Surrogate-model predictions

At the ML-HSE06 hybrid DFT level, Ge on Hf's site next to Lu on Hf's site in HfZrO4 (Pc) (an ordered alloy) shows a pair binding energy for Ge_Hf[+] + Lu_Hf[0] -> (Ge_Hf-Lu_Hf)[+] (positive if bound) of 0.34 eV.
At the ML-HSE06 hybrid DFT level, a pair made of Hf-site Sn and O-site N in m-HfO2 shows a pair binding energy for N_O[5+] + Sn_Hf[0] -> (N_O-Sn_Hf)[5+] (positive if bound) of 0.4 eV.